ML estimates for materials that may not exist (not simulated directly)

[ML-r2SCAN with HSE06 band edges] MoIr₃/InAlAs₂(001) Schottky contact (remark: this method failed a lab check): n-type Schottky barrier = 0.62 eV
[ML-r2SCAN with HSE06 band edges] Fe₃Ge/GaN(0001) Schottky contact (remark: this method failed a lab check): n-type Schottky barrier = 1.12 eV
[ML-r2SCAN with HSE06 band edges] NbS on Si(111), with segregated Zr (remark: this method failed a lab check): n-type Schottky barrier = 0.18 eV
[ML-r2SCAN with HSE06 band edges] Au₃Zn/AlN(101̄0) Schottky contact (remark: this method failed a lab check): n-type Schottky barrier = 2.94 eV
[ML-r2SCAN with HSE06 band edges] LaCu2 on ZnO(000-1) (remark: this method failed a lab check): n-type Schottky barrier = -0.09 eV
[ML-r2SCAN with HSE06 band edges] PtIn2 on GaAs(001) (remark: this method failed a lab check): n-type Schottky barrier = 0.78 eV
[ML-r2SCAN with HSE06 band edges] RhSn2 on AlGaN2(10-10) (remark: this method failed a lab check): n-type Schottky barrier = 2.10 eV
[ML-r2SCAN with HSE06 band edges] Ti₂Ga/SiGe(110) Schottky contact (remark: this method failed a lab check): n-type Schottky barrier = 0.52 eV
[ML-r2SCAN with HSE06 band edges] VIr₃/SiGe(110) Schottky contact (remark: this method failed a lab check): n-type Schottky barrier = 0.78 eV
[ML-r2SCAN with HSE06 band edges] NbCrN/CdTe(110) Schottky contact (remark: this method failed a lab check): n-type Schottky barrier = 0.08 eV
[ML-r2SCAN with HSE06 band edges] HfNi2Ga on InGaP2(001) (remark: this method failed a lab check): n-type Schottky barrier = 0.70 eV
[ML-r2SCAN with HSE06 band edges] TiAl₃/Cd₂SeTe(110) Schottky contact (remark: this method failed a lab check): n-type Schottky barrier = -0.25 eV
[ML-r2SCAN with HSE06 band edges] VPd2 on β-Ga2O3(001) (remark: this method failed a lab check): n-type Schottky barrier = 0.33 eV
[ML-r2SCAN with HSE06 band edges] Zr₂Ag/H-terminated diamond(110) Schottky contact (remark: this method failed a lab check): n-type Schottky barrier = 4.78 eV
[ML-r2SCAN with HSE06 band edges] TiB2 on β-Ga2O3(-201) (remark: this method failed a lab check): n-type Schottky barrier = -0.16 eV
[ML-r2SCAN with HSE06 band edges] ZrZn2 on Si(001), with segregated B (remark: this method failed a lab check): n-type Schottky barrier = 0.30 eV
[ML-r2SCAN with HSE06 band edges] PdSi/diamond(110) Schottky contact (remark: this method failed a lab check): n-type Schottky barrier = 4.36 eV
[ML-r2SCAN with HSE06 band edges] YRh/Ge(001) Schottky contact (remark: this method failed a lab check): n-type Schottky barrier = 0.30 eV
[ML-r2SCAN with HSE06 band edges] YGa on SiGe(110) (remark: this method failed a lab check): n-type Schottky barrier = 0.60 eV
[ML-r2SCAN with HSE06 band edges] LaPd5 on InAlAs2(001) (remark: this method failed a lab check): n-type Schottky barrier = 0.53 eV
[ML-r2SCAN with HSE06 band edges] Gd3Si5 on InAlAs2(110) (remark: this method failed a lab check; 4f levels left out): n-type Schottky barrier = 0.39 eV
[ML-r2SCAN with HSE06 band edges] HfGa₂/GaSb(110) Schottky contact (remark: this method failed a lab check): n-type Schottky barrier = 0.29 eV
[ML-r2SCAN with HSE06 band edges] Pd/AlN(0001) Schottky contact (remark: this method failed a lab check): n-type Schottky barrier = 3.13 eV
[ML-r2SCAN with HSE06 band edges] NbIr on AlGaSb2(001) (remark: this method failed a lab check): n-type Schottky barrier = 0.50 eV